# Estimates from a network trained on simulations

WSSe monolayer (S side down) contacted by Y(0001)
functional: ML-r²SCAN+rVV10
work of adhesion W_adh for rigid separation: 2.24 J/m²

MoS₂ monolayer contacted by Pt(111)
functional: ML-r²SCAN+rVV10
work of adhesion W_adh for rigid separation: 1.22 J/m²

PtS₂ monolayer contacted by RuO₂(110)
functional: ML-r²SCAN+rVV10
work of adhesion W_adh for rigid separation: 0.42 J/m²

phosphorene monolayer contacted by Ni(111)
functional: ML-r²SCAN+rVV10
work of adhesion W_adh for rigid separation: 3.15 J/m²

h-BN monolayer contacted by AuIn₂(111)
functional: ML-r²SCAN+rVV10
work of adhesion W_adh for rigid separation: 0.28 J/m²

MoSSe monolayer (Se side down) contacted by Td-MoTe₂
functional: ML-r²SCAN+rVV10
work of adhesion W_adh for rigid separation: 0.27 J/m²

WSi₂N₄ monolayer contacted by ZrSiSe
functional: ML-r²SCAN+rVV10
work of adhesion W_adh for rigid separation: 0.31 J/m²

monolayer GeSe on PdBi2
functional: ML-r²SCAN+rVV10
work of adhesion W_adh for rigid separation: 0.45 J/m²

monolayer GeS on IrTe2
functional: ML-r²SCAN+rVV10
work of adhesion W_adh for rigid separation: 0.34 J/m²

MoSSe monolayer (S side down) contacted by Ru(101̄1)
functional: ML-r²SCAN+rVV10
work of adhesion W_adh for rigid separation: 1.85 J/m²

BiOBr monolayer contacted by Bi(0001)
functional: ML-r²SCAN+rVV10
work of adhesion W_adh for rigid separation: 0.27 J/m²

h-BN monolayer contacted by Ta(100)
functional: ML-r²SCAN+rVV10
work of adhesion W_adh for rigid separation: 1.11 J/m²

monolayer GaSe on Fe(110)
functional: ML-r²SCAN+rVV10
work of adhesion W_adh for rigid separation: 1.07 J/m²

MoSe₂ monolayer contacted by NiAl(110)
functional: ML-r²SCAN+rVV10
work of adhesion W_adh for rigid separation: 0.74 J/m²

GaTe monolayer contacted by Sn(100)
functional: ML-r²SCAN+rVV10
work of adhesion W_adh for rigid separation: 0.32 J/m²

monolayer WSSe (Se side down) on Hf(0001)
functional: ML-r²SCAN+rVV10
work of adhesion W_adh for rigid separation: 1.66 J/m²

Bi₂Se₃ monolayer contacted by Ir(110)
functional: ML-r²SCAN+rVV10
work of adhesion W_adh for rigid separation: 3.36 J/m²

h-BN monolayer contacted by Ni(100)
functional: ML-r²SCAN+rVV10
work of adhesion W_adh for rigid separation: 0.83 J/m²

monolayer BiOI on Ti(11-20)
functional: ML-r²SCAN+rVV10
work of adhesion W_adh for rigid separation: 1.50 J/m²

monolayer Bi2Se3 on Pd(110)
functional: ML-r²SCAN+rVV10
work of adhesion W_adh for rigid separation: 2.29 J/m²

WSSe monolayer (S side down) contacted by NiTe₂
functional: ML-r²SCAN+rVV10
work of adhesion W_adh for rigid separation: 0.29 J/m²

WSi₂N₄ monolayer contacted by Zr(101̄0)
functional: ML-r²SCAN+rVV10
work of adhesion W_adh for rigid separation: 0.65 J/m²

SnO monolayer contacted by Nb(100)
functional: ML-r²SCAN+rVV10
work of adhesion W_adh for rigid separation: 2.25 J/m²